Surrogate-model predictions

Formula; Theory; Remark; W_sep [J/m²]
hexagonal YGa2(0001) grown on body-centered cubic Li(111); ML-r²SCAN+rVV10; -; 1.93
monoclinic Ta2Se3(10-1) grown on rhombohedral NaTlO2(10-14); ML-r²SCAN+rVV10; this method failed a lab check: work of separation; 1.02
P63/mmc Hf(10-10) on P42/mnm MnF2(110); ML-r²SCAN+rVV10; this method failed a lab check: work of separation; 2.67
K(110) on top of LaAlO3(10−10); ML-r²SCAN+rVV10; this method failed a lab check: a work of adhesion's change between two substrates; 0.53
trigonal Ti2O(01-11) grown on orthorhombic KCuO2(010); ML-r²SCAN+rVV10; this method failed a lab check: work of separation; 4.6
cubic FeSi(100) grown on cubic Rb2Te(110); ML-r²SCAN+rVV10; -; 0.73
body-centered cubic K(100) grown on rhombohedral perovskite LaCuO3(01-12); ML-r²SCAN+rVV10; -; 2.77
rhombohedral Bi(01-12) grown on cubic YPd3(110); ML-r²SCAN+rVV10; -; 2.27